Estimated by a model fitted to DFT

Formula & Method & Remark & Work of separation W$_{sep}$ [J/m^2] \\
\hline
Pm$\bar{3}$m RuAl(110)/Pbcn FeAl$_{3}$Si$_{2}$(110) stack & ML-predicted r²SCAN+rVV10 & - & 3.82 \\
P4/mmm MnIr(101)/Cmce Bi$_{2}$TeO$_{6}$(110) stack & ML-predicted r²SCAN+rVV10 & this method failed a lab check: work of separation & 2.95 \\
Pt$_{3}$Sn(111)/sinoite-structured Si$_{2}$N$_{2}$O(110) interface & ML-predicted r²SCAN+rVV10 & this method failed its lab check & 1.92 \\
I41md NbAs(001) on Pnnm RuP2(010) & ML-predicted r²SCAN+rVV10 & this method failed a lab check: work of separation & 3.88 \\
Pd(111) on BeO(11−20) (wurtzite structure) & ML-predicted r²SCAN+rVV10 & this method failed a lab check: a work of adhesion's change between two substrates & 0.95 \\
Re(0001)/Sn-terminated orthorhombic perovskite-structured CaSnO$_{3}$(010) interface & ML-predicted r²SCAN+rVV10 & this method failed a lab check: a work of adhesion's change between two substrates & 2.59 \\
I4/mcm Ta$_{5}$Ge$_{3}$(110)/P4$_{1}$32 Ta$_{3}$Al$_{2}$C(110) stack & ML-predicted r²SCAN+rVV10 & - & 4.64 \\
Pt(111)/Sr-terminated orthorhombic perovskite-structured SrHfO$_{3}$(010) interface & ML-predicted r²SCAN+rVV10 & this method failed a lab check: a work of adhesion's change between two substrates & 1.18 \\
Fm-3m Ni(110) on P63mc CdSe(11-20) & ML-predicted r²SCAN+rVV10 & this method failed a lab check: work of separation & 1.95 \\
Re(0001) on PbF2(110) (fluorite structure) & ML-predicted r²SCAN+rVV10 & this method failed a lab check: a work of adhesion's change between two substrates & 0.92 \\
Pm$\bar{3}$m RuAl(111)/P4/mmm PdHg(110) stack & ML-predicted r²SCAN+rVV10 & - & 2.85 \\
P21/m MoTe2(001) on Cmcm HfSi2(001) & ML-predicted r²SCAN+rVV10 & - & 0.63 \\
P6$_{3}$/mcm Hf$_{5}$Si$_{3}$(10$\bar{1}$0)/P2$_{1}$/c Pd$_{7}$Se$_{2}$(001) stack & ML-predicted r²SCAN+rVV10 & - & 4.28 \\
R$\bar{3}$m Bi(01$\bar{1}$2)/F$\bar{4}$3m GaSb(110) stack & ML-predicted r²SCAN+rVV10 & this method failed a lab check: work of separation & 0.46 \\
R$\bar{3}$m AgScO$_{2}$(01$\bar{1}$2)/Pnma Sr$_{3}$SiO(010) stack & ML-predicted r²SCAN+rVV10 & - & 1.18 \\
P4/nmm ThOTe(001) on Cmcm AgCuS(010) & ML-predicted r²SCAN+rVV10 & - & 0.47 \\